We used a machine-learned model to estimate what the named method would give for every value below; these are not calculations or measurements. Some random noise has been added.

Modelling a pair made of interstitial Ag and Au on a lattice site in Si (silicon) with estimated HSE06, one finds that the binding energy (positive if they attract) (between neutral defects) is 1.6 eV.
Result for interstitial H at the interface between TaC and Si(110) (remark: an idealized interface), estimated r2SCAN level, segregation energy (minimum dopant energy over interface sites minus its energy within the semiconductor): -1.0 eV.
We consider the W(110)-on-N-ended TaN(10-12) (tungsten carbide structure) interface carrying 0.92 ML of N (remark: not checked against measurements), for which the estimated r2SCAN relaxed separation work is 1.31 J m-2.
With the estimated HSE06 functional, the binding energy (positive if they attract) (between neutral defects) for interstitial Sc next to interstitial Zn in wurtzite GaN (P63mc) works out to 0.7 eV.
The total binding energy (fully separated minus clustered, neutral charge states throughout) that estimated HSE06 assigns to a monovacancy with two C and two Ga substituted in its first shell in diamond-cubic Ge (Fd-3m) is about 1.5 eV.
System: H at an interstitial site held at the dopant-decorated vacancy Te4V in diamond cubic Si (Fd-3m); functional: estimated HSE06; interstitial binding energy (relative to the existing neutral cluster and a distant neutral interstitial, positive if bound): 0.8 eV.
For the dopant segregation energy (positive if the dopant prefers the semiconductor interior to every interface site) for substitutional P on the Si site at the SiGe(110) face beneath a layer of RhSi (remark: an idealized interface), the estimated r2SCAN value is -1.01 eV.
For the Co(0001)/TiO2(101) (rutile structure) interface after the addition of C at 0.13 monolayer coverage (remark: this method failed a lab check: a work of adhesion's change between two substrates), the work of separation (relaxed separated slabs minus the joined interface, per unit area, with the impurity on its preferred side) at the estimated r²SCAN+rVV10 level of theory is about 1.06 J m-2.
For a system consisting of a pair made of a sodium interstitial and oxygen-site antimony in tetragonal SnO, the estimated HSE06 binding energy (positive if they attract) (between neutral defects) is 0.8 eV.
The binding energy (positive if they attract) (between neutral defects) that estimated HSE06 assigns to Bi on Y's site next to Ga on Y's site in cubic Y2O3 (Ia-3) is 0.9 eV.
Q: What is the estimated HSE06 binding energy (positive if they attract) (between neutral defects) for the Cd–B complex (Cd_Si–B_i) in diamond cubic Si? A: 2.7 eV.
The table lists the estimated HSE06 stepwise interstitial binding energy for a vacancy decorated with two In on adjacent substitutional sites in diamond-cubic Ge (Fd-3m) with a single Co interstitial attached (remark: all defects neutral) as 2.11 eV.
Modelling Cu(001) deposited over 3.8 atoms/nm² of Cl on ZrC(110) (rock salt type) (remark: not checked against measurements) with estimated r2SCAN, one finds that the impurity-modified work of separation is 1.4 J m-2.
